# Approximate values from a learned model for known or invented materials

Within ML-r2SCAN meta-GGA, monoclinic barium aluminum oxide (BaAl2O4) (No. 14) (remark: without LO-TO splitting) is found to have a maximum zone-center phonon frequency (no LO-TO splitting) of 909 1/cm.
Within ML-r2SCAN+rVV10, a cubic BaF2 (110)/cubic Ge (110) junction (remark: this method failed a lab check) is found to have a separation work of 0.51 J m⁻².
An Al(i) center in orthorhombic ordered Ga0.5Al0.5N (No. 26) was studied in ML-HSE06 hybrid DFT (remark: further charges may be stable), where its (0/+) donor level above the valence band equals 4.18 eV.
a SbSr/amorphous ZrO2 gate stack was studied in ML-r2SCAN meta-GGA (remark: a learned potential made the glass), where its ideal work of separation with unrelaxed surfaces equals 1.87 J m⁻².